A fitted model's guesses for materials that may not exist (not first-principles results).

We ran ML-DFT-PBEsol on orthorhombic C2 N4 Sc2 Sr1 W2 (space group P2₁2₁2₁, #19) and found that its bulk modulus K is 151 GPa.
When monoclinic Ba2 Ni1 Pt1 (space group P2₁/m, #11) is calculated with ML-DFT-r2SCAN, the ΔHf is -0.4 eV per atom.
When In2Sn4Te (space group P-3m1) is calculated with ML-DFT-r2SCAN, the estimated electronic band gap is 0.0 eV.
When CaFe2O4-type SrY₂O₄(001) with a cubic Ge(110) overlayer is calculated with ML-r²SCAN+rVV10 with HSE06 band edges, the hole barrier from the film into the substrate is 3.5 eV.
We ran ML-r²SCAN+rVV10 on a-Mg₀.₉N₀.₀₇H₀.₀₃ (ρ = 2.501 g/cm³) (remark: a learned potential made the glass) and found that its Young's modulus is 64 GPa.
We ran ML-r²SCAN+U+rVV10 on rhombohedral In1 Mn3 O8 (space group R3̄m, #166) and found that its me* is 2.3 m₀.
We ran ML-HSE06+D3 on tetragonal Ag1 Cd2 Ga1 S4 (space group I4̄2m, #121) and found that its estimated electronic band gap is 2.2 eV.
We ran ML-DFT-r2SCAN on trigonal Ag1 Na1 O2 Xe1 (space group P3m1, #156) and found that its hole mass is 1.6 m₀.
We ran ML-r²SCAN+rVV10 on Cd and Hg on each other's sites in Hg2CdZnS4 (space group I-4) (charge: 0) and found that its formation energy of a close antisite pair is 0.0 eV.
We ran ML-r²SCAN with HSE06 band edges on AlGaN₂(101̄0) covered by ScCu₂Ga (remark: this method failed a lab check) and found that its n-type SBH is 1.7 eV.
When the (0001) surface of C15H15Hf (space group P63/m) is calculated with an ML model of the study of adsorption in HSE06+D4 (starting from r²SCAN+rVV10's structures), the E_ads(O) from HSE06+D4 is 1.7 eV.
When the wurtzite-stannite Cu₂CdGeSe₄(110) surface (from the bulk band edges) is calculated with ML-DFT-r2SCAN, the E_vac − E_VBM is 4.8 eV.
We ran ML-DFT-r2SCAN on Cr3Cd on amorphous HfO2 (remark: a learned potential made the glass; this method failed a lab check) and found that its effective work function of the metal on the dielectric is 3.8 eV.
When the cubic Gd2 O7 Tc2(211) surface (space group Fd3̄m, #227) is calculated with ML-DFT-r2SCAN, the E_vac − E_VBM is 4.0 eV.
We ran ML-r²SCAN+rVV10 on the trigonal Au1 P3 Se2(101̄2) surface (space group P3̄m1, #164) and found that its work function Φ is 5.0 eV.
We ran ML-DD-RSH-CAM with spin-orbit coupling on monoclinic Hg1 Mg1 O6 Si2 (space group C2/c, #15) and found that its estimated electronic band gap is 5.9 eV.
We ran ML-DFT-HSE06 on monoclinic F5 Ga1 Sr1 (space group C2/c, #15) and found that its ε∞ is 2.0.
We ran ML-DFT-r2SCAN on Sc24In4Ga9Te18 (space group I4mm) and found that its bulk modulus K is 63 GPa.
We ran ML-DFT-r2SCAN on the (112) surface of Pd2InBi (space group P4/mmm) and found that its surface formation energy is 0.7 J m⁻².
When SiO₂/HfO₂ (amorphous, oxide dipole layer with Pa/Li = 75/25) is calculated with ML-DFT-r2SCAN (remark: a learned potential made the glass; this method failed a lab check; the HfO2 is largely crystalline), the change in threshold voltage is -0.41 V.
We ran ML-DFT-r2SCAN on tetragonal Ir1 Ni2 Pt2 (space group I4mm, #107) and found that its unscreened plasma frequency is 5.4 eV.
We ran ML-r²SCAN+rVV10 with HSE06 band edges on a hydrogen-site vacancy (V_H) in triclinic C₇H₁₀In₃FTeO₁₂P₃ (space group P1̄, #2) (remark: further charges may be stable) and found that its donor level (+/0) above Ev is 1.8 eV.
When NbSi2 on AlGaSb2(001) is calculated with ML-DFT-r2SCAN, the interfacial energy σ is 1.5 J m⁻².
When a promethium dopant on a sodium site (Pm_Na) in tetragonal H4 Li1 Na2 Rh1 (space group I4/mmm, #139) (in the growth that favours it most) is calculated with ML-r²SCAN with HSE06 band edges (remark: further charges may be stable), the defect formation energy at mid-gap is 1.8 eV.
We ran ML-DFT-r2SCAN on rhombohedral Eu2 In3 N4 Nb1 (space group R3̄m, #166) and found that its ΔHf is -0.8 eV per atom.
When C2221 BaNb2O6(001) on Fm-3m Ar(100) is calculated with ML-r²SCAN+rVV10 with HSE06 band edges, the hole barrier from the film into the substrate is 3.7 eV.
We ran ML-DFT-HSE06 on the tetragonal Na2 O6 Si1 U1(101) surface (space group P4₂/m, #84) (from the bulk band edges) and found that its E_vac − E_VBM is 7.3 eV.
When a-Zn₀.₃₈Sn₀.₃₂Zr₀.₂₅Ga₀.₀₅O₁.₅₉ is calculated with ML-r²SCAN+rVV10 (remark: a learned potential made the glass), the Young's modulus is 119 GPa.
When hexagonal Au5 Ga3 Pt1 (space group P6₃/mcm, #193) is calculated with ML-DFT-r2SCAN, the unscreened plasma frequency is 5.3 eV.
When amorphous Si10Se83S7 is calculated with ML-r²SCAN+rVV10 (remark: a learned potential made the glass), the formation energy per atom (E_form) is -0.1 eV per atom.
We ran ML-DFT-r2SCAN on the (100) surface of PoS (space group F-43m) (from the bulk band edges) and found that its E_vac − E_VBM is 5.1 eV.
We ran ML-r²SCAN+rVV10 on TaCuTe4 (space group Cm) and found that its estimated electronic band gap is 0.0 eV.